Estimated by a model fitted to DFT

formula & symmetry & system & functional & remark & result \\
\hline
β-Si3N4 & - & C in place of one N atom paired with a Li atom occupying a Si site & ML-predicted HSE06 & shallow levels aren't counted & transition level above valence band (+2/+1) 0.74 eV \\
α-quartz SiO2 & P3221 & Sn_Si-N_i pair & ML-estimated HSE06 & shallow levels aren't counted & ε(+1/0) above the valence band maximum 2.58 eV \\
crystalline InGaZnO4, with Ga and Zn ordered in rows & - & B on Zn's site next to Si on Zn's site & surrogate HSE06 & - & binding energy (positive if they attract) (Fermi level at mid-gap) -0.27 eV \\
monoclinic HfO2 & P21/c & Ta_Hf substitutional defect and the Mn_i defect side by side & estimated HSE06 & - & complex binding energy for total charge +1 0.22 eV \\
SiC & F-43m & +2 state of Sn on the Si site paired with a Si vacancy, 3C & estimated HSE06 & - & rate-limiting migration barrier 6.41 eV \\
theta-Al2O3 & C2/m & Si-on-O substitution with Mo substituting for Al as its nearest neighbour & ML-predicted HSE06 & shallow levels aren't counted & position of the +2/+1 level above the VBM 2.2 eV \\
wurtzite GaN & P63mc & Nb on Ga's site next to interstitial Cr & ML-predicted HSE06 & shallow levels aren't counted & ε(+3/+2) above the valence band maximum 1.13 eV \\
silicon & - & interstitial H next to interstitial Mn & ML-HSE06 & - & binding energy (positive if they attract) (H_i(0) + Mn_i(+1) → H_i–Mn_i(+1)) 1.93 eV \\
TiO2 & I41/amd & interstitial Ru diffusion, anatase, charge +1 & estimated HSE06 & - & migration barrier 1.39 eV \\
rutile SnO2 & - & nearest-neighbour configuration of Ni substituting for Sn and Ti on the Sn sublattice & ML-HSE06 & - & complex binding energy with E_F at mid-gap 0.24 eV \\
wurtzite BeO & - & N occupying one O site and the V_Be defect side by side & surrogate HSE06 & shallow levels aren't counted & transition level for -2/-3 relative to the VBM 4.8 eV \\
bulk 2H-WSe2 & - & B_W-Ta_W pair & surrogate HSE06 & shallow levels aren't counted & thermodynamic charge transition level (-2/-3) from the valence band 1.15 eV \\